Q: What does an ML model of a dielectric-dependent hybrid + SOC give for the interface of β-Al<sub>0.5</sub>In<sub>0.25</sub>Ga<sub>1.25</sub>O<sub>3</sub> with β-(Al<sub>x</sub>In<sub>1−x</sub>)<sub>2</sub>O<sub>3</sub> (x = 0.75), coherently strained to (001)-oriented β-Ga<sub>2</sub>O<sub>3</sub> (remark: this method failed a lab check)?
A: The electron barrier from the first layer into the second is 0.60 eV.

Q: What does an ML model of a dielectric-dependent hybrid + SOC give for the interface of PbHf<sub>x</sub>Ti<sub>1−x</sub>O<sub>3</sub> (x = 0.25) with SrHf<sub>x</sub>Ti<sub>1−x</sub>O<sub>3</sub> (x = 0.25), coherently strained to (001)-oriented KTaO<sub>3</sub> (remark: this method failed a lab check)?
A: The electron barrier from the first layer into the second is 0.23 eV.

Task: estimate the ML model of a dielectric-dependent hybrid + SOC result for the interface of La<sub>x</sub>Y<sub>1−x</sub>ScO<sub>3</sub> (x = 0.5) with K<sub>0.5</sub>Na<sub>0.5</sub>Ta<sub>0.25</sub>Nb<sub>0.75</sub>O<sub>3</sub>, coherently strained to (001)-oriented LaInO<sub>3</sub> (remark: this method failed a lab check).
Answer: electron barrier from the first layer into the second -2.94 eV

Task: estimate the ML model of a dielectric-dependent hybrid + SOC result for the interface of LaGaO<sub>3</sub> with LaScO<sub>3</sub>, coherently strained to (001)-oriented YScO<sub>3</sub> (remark: this method failed a lab check).
Answer: electron barrier from the first layer into the second 0.65 eV

Q: What does an ML model of a dielectric-dependent hybrid + SOC give for the interface of β-(In<sub>x</sub>Ga<sub>1−x</sub>)<sub>2</sub>O<sub>3</sub> (x = 0.125) with β-AlIn<sub>x</sub>Ga<sub>1−x</sub>O<sub>3</sub> (x = 0.25), coherently strained to (−201)-oriented β-In<sub>0.5</sub>Ga<sub>1.5</sub>O<sub>3</sub> (remark: this method failed a lab check)?
A: The electron barrier from the first layer into the second is 0.59 eV.

Task: estimate the ML model of a dielectric-dependent hybrid + SOC result for the interface of Ba<sub>x</sub>Sr<sub>1−x</sub>TiO<sub>3</sub> (x = 0.5) with KTa<sub>x</sub>Sb<sub>1−x</sub>O<sub>3</sub> (x = 0.75), coherently strained to (001)-oriented SrTiO<sub>3</sub> (remark: this method failed a lab check).
Answer: electron barrier from the first layer into the second 0.24 eV

Q: What does an ML model of a dielectric-dependent hybrid + SOC give for the interface of Y<sub>x</sub>Bi<sub>1−x</sub>ScO<sub>3</sub> (x = 0.5) with Ba<sub>0.5</sub>Sr<sub>0.5</sub>Zr<sub>0.25</sub>Ti<sub>0.75</sub>O<sub>3</sub>, coherently strained to (001)-oriented BiScO<sub>3</sub> (remark: this method failed a lab check)?
A: The electron barrier from the first layer into the second is -1.47 eV.

Q: What does an ML model of a dielectric-dependent hybrid + SOC give for the interface of La<sub>x</sub>Y<sub>1−x</sub>ScO<sub>3</sub> (x = 0.5) with NaSbO<sub>3</sub>, coherently strained to (001)-oriented SrTiO<sub>3</sub> (remark: this method failed a lab check)?
A: The electron barrier from the first layer into the second is -3.83 eV.

Task: estimate the ML model of a dielectric-dependent hybrid + SOC result for the interface of NaSbO<sub>3</sub> with SrZr<sub>x</sub>Sn<sub>1−x</sub>O<sub>3</sub> (x = 0.5), coherently strained to (001)-oriented NdGaO<sub>3</sub> (remark: this method failed a lab check).
Answer: electron barrier from the first layer into the second 3.61 eV

Task: estimate the ML model of a dielectric-dependent hybrid + SOC result for the interface of SrSnO<sub>3</sub> with Sr<sub>0.5</sub>Pb<sub>0.5</sub>Zr<sub>0.5</sub>Ge<sub>0.5</sub>O<sub>3</sub>, coherently strained to (001)-oriented KNb<sub>0.75</sub>Sb<sub>0.25</sub>O<sub>3</sub> (remark: this method failed a lab check).
Answer: electron barrier from the first layer into the second 1.37 eV

Q: What does an ML model of a dielectric-dependent hybrid + SOC give for NaSbO3/LaScO3 on AgTaO3(001) (remark: this method failed a lab check)?
A: The electron barrier from the first layer into the second is 3.77 eV.

Task: estimate the ML model of a dielectric-dependent hybrid + SOC result for the interface of BaSnO<sub>3</sub> with KTaO<sub>3</sub>, coherently strained to (001)-oriented KTa<sub>0.5</sub>Nb<sub>0.5</sub>O<sub>3</sub> (remark: this method failed a lab check).
Answer: electron barrier from the first layer into the second 0.42 eV